These calculated values have been blurred a little, so none is exact.

In approximate HSE06, the binding energy (positive if they attract) (between neutral defects) associated with a pair made of a Si atom occupying a Ga lattice site and a Si atom occupying a Ga lattice site in ZnGaInO₄ (No. 10, alloy in an ordered configuration) is 0.51 eV.
Within the approximate r²SCAN with HSE06 band edges approximation, the hole barrier for a Cd contact on AlGaN₂(101̄0) (remark: this method failed its lab check) takes the value about 2.2 eV.
With approximate HSE06, the valence band offset (Ge less Si) for the Ge-on-Si(110) heterointerface is about 1.1 eV.
When tetragonal NbO₂(100) deposited on orthorhombic SrZnO₂(001) is treated with approximate r²SCAN+rVV10 with HSE06 band edges, the conduction offset (film less substrate) is about -0.37 eV.
Entry for a pair made of an O atom occupying a N lattice site and a Mg atom occupying an Al lattice site in wurtzite AlN (No. 186): approximate PBE0 transition level above valence band (+1/0) = about 0.5 eV.
For a system consisting of a pair made of a substitutional N impurity and a substitutional Mg impurity in cubic diamond (C), the approximate r²SCAN transition level above valence band (0/-1) is 2.40 eV.
The entry for crystalline Ta₃Ni/HfO₂, interfacial oxygen 4.5 nm⁻² (remark: a learned potential made the glass) records the approximate r²SCAN unrelaxed work of separation as 3.32 J/m².
For vacancy-mediated Mg diffusion on the B sublattice in BN (No. 216, zinc-blende, q = -4) (remark: The guest and the vacancy have formal charges of one sign, so they may repel, and be kept together only by the definition), we find the approximate r²SCAN top of the highest hop in which the guest moves to be 0.47 eV.
The approximate PBE0 binding energy (positive if they attract) (Zn_In(-1) + F_i(-1) → Zn_In–F_i(-2)) for a pair made of F in an interstitial position and a Zn atom occupying an In lattice site in bixbyite In₂O₃ (No. 206) (remark: Zn_In–F_i can rearrange into a lower defect; F_i can rearrange into a lower defect) is -0.4 eV.
The approximate r²SCAN lowest energy found relative to the nearest pair (charge +2, 3.64 Å apart) for a pair made of a Hf atom occupying a Ga lattice site and a F atom occupying an O lattice site in beta-Ga₂O₃ is -0.4 eV.
Going by approximate HSE06, the transition level below conduction band (+2/+1) for a pair made of an Y atom occupying a Zr lattice site and a C atom occupying an O lattice site in ZrHfO₄ (No. 7, alloy in an ordered configuration) should be about 2.54 eV.
Our approximate r²SCAN+rVV10 with HSE06 band edges estimate of the hole barrier from the lower sheet into the upper for Bi2Se3 on PbI2 (remark: this method failed a lab check: barrier for holes) is about -0.9 eV.
For the binding energy (positive if they attract) (Na_Ca(0) + Na_Ca(0) → Na_Ca–Na_Ca(0)) of a pair made of a Na atom occupying a Ca lattice site and a Na atom occupying a Ca lattice site in fluorite CaF₂, approximate r²SCAN yields 0.5 eV.
Density functional theory with approximate r²SCAN puts the metastable transition level above valence band (+2/+1) for a pair made of a Ge atom occupying an Al lattice site and a Cl atom occupying an O lattice site in α-Al₂O₃ at 4.2 eV.
Within approximate r²SCAN, the top of the highest hop in which the guest moves for vacancy-mediated Ca diffusion on the Y sublattice in Y₂O₃ (No. 206, bixbyite, q = -4) (remark: The guest and the vacancy have formal charges of one sign, so they may repel, and be kept together only by the definition) comes to about 2.54 eV.
The approximate r²SCAN number for the segregation energy (from the interior of Si0.5Ge0.5) of Tl substituting for Ge or Si at the Si₀.₅Ge₀.₅/Si(110) heterointerface (0.6×10¹⁴/cm²) (remark: the alloy is an ordered stand-in) is 0.00 eV.
The approximate r²SCAN value of the energy relative to the main interface site (in place of Ge, in the second atomic layer of Si0.75Ge0.25) for Ga in place of Ge or Si at the interface of Si0.75Ge0.25 on Si(001) (1.69×10¹⁴ per cm²) (remark: the alloy is an ordered stand-in) is 0.0 eV.
System: the interface between In₀.₅Ga₀.₅P and the GaAs(001) substrate; functional: approximate HSE06; valence band offset (In0.5Ga0.5P less GaAs): about -0.23 eV.
